Rough figures, taken from calculations and perturbed at random.

For the yttrium–vacancy complex (Y(Al)–V(Al)) in α-alumina (remark: Y_Al–v_Al(+2) can rearrange into a lower defect; the host may rearrange around Y_Al–v_Al(+2); Y_Al–v_Al can rearrange into a lower defect; v_Al(+2) can rearrange into a lower defect; the host may rearrange around v_Al(+2); v_Al can rearrange into a lower defect), the binding energy (positive if they attract) (Y_Al(0) + v_Al(+2) → Y_Al–v_Al(+2)) expected from approximate PBE0 is about 0.7 eV.
For the InxGa1−xAs (x = 0.875)–InAs1−xPx (x = 0.9375) heterointerface, coherently strained to (001)-oriented InP, the approximate HSE06+SOC electron barrier from the first layer into the second is 0.5 eV.
This section concerns the gallium–nitrogen complex (Ga(Ge)–N(O)) in rutile germanium dioxide (P4_2/mnm, No. 136) (remark: Ga_Ge–N_O(+4) may not be converged; N_O(+5) can rearrange into a lower defect; N_O(+5) may not be converged; the host may rearrange around N_O(+5)), whose binding energy (positive if they attract) (Fermi level at the valence band's top) in approximate hybrid DFT (HSE06) is about 2.95 eV.
The short answer is that the approximate r2SCAN (Ansatz, unrelaxed) segregation energy from the bulk for the Si0.5Ge0.5/amorphous Ti0.50(Si,Ge)0.50 interface (sample 15) with P in place of Si at site 1 of layer 1 (neighboring atoms: 3 Ge and 1 Si) is -0.6 eV.
The entry for P-4m2 Ga2AsP(100) [zincblende (110)] on P21/m In6S7(100) records the approximate r2SCAN+rVV10 with HSE06 band edges conduction offset (film less substrate) as about -0.55 eV.
In the approximate DFT (r2SCAN) description of a largely disordered BaZr electrode on a-ZrO2, with 7 O/nm² at the interface (remark: a learned potential made the glass), the unrelaxed work of separation is 3.64 J/m².
The approximate DFT (r2SCAN) number for the unrelaxed work of separation of a Tl3Ir electrode on a-Al2O3 (remark: a learned potential made the glass) is about 0.23 J/m².
In the case of the zinc–zinc complex (Zn(Ga)–Zn(Ga)) in IGZO (P2/m, No. 10, an ordered alloy), the binding energy (positive if they attract) (Fermi level at the conduction band's bottom) from approximate hybrid DFT (HSE06) is about -0.17 eV.
Entry for the tungsten–oxygen complex (W(Hf)–O(i)) in ordered Hf0.5Zr0.5O2 (Pc, No. 7, an ordered alloy): approximate hybrid DFT (HSE06) binding energy (positive if they attract) (between neutral defects) = about 2.48 eV.
